Neural-network predictions

crystal & functional & remark & work of interfacial separation per unit area [J m⁻²] \\
\hline
IrSi(010) covered by CuPd(110) & ML-r²SCAN+rVV10 & this method failed a lab check & 3.73 \\